MgYRu₄P₄ (P4/mmm) | ML-DFT-r2SCAN | Re εr at 633 nm wavelength: 6.7
La₂Ni₄GaTi₃ (P2/m) | ML-DFT-r2SCAN | energy width ΔE of the hyperbolic window: 0.000 eV
AlAsP (6.25% P)/InGaP (12.5% In) heterojunction, (001) orientation, at the in-plane lattice constant of AlAs₀.₃₇₅P₀.₆₂₅ | ML-HSE06 + SOC | predicted bandgap of AlAs₀.₉₃₇₅P₀.₀₆₂₅: 1.80 eV
Mn₃Co₃W₈ (P6/mmm) | ML-DFT-r2SCAN | Im ε_inter at ħω = 3 eV: 23.2
Co₂ZnSiO₆ (R3) | ML-r2SCAN+U | stiffness matrix element C12: 177 GPa
Li₂MoSe₄ (P4̄2m), vacancy on the molybdenum sublattice (V_Mo), growth conditions most conducive to defect formation | ML-r2SCAN+rVV10 with HSE06 band edges (remark: further charges may be stable) | formation energy (charge +1, Fermi level at VBM): 1.85 eV
(0 1 1̄)-oriented TiGe₂F₉ surface (P1̄) | ML-DFT-r2SCAN | direction-averaged surface stress (tensile positive): 0.21 N/m
CaPt₆In₅ (Cmmm) | ML-DFT-r2SCAN | lowest principal unscreened plasma frequency: 4.74 eV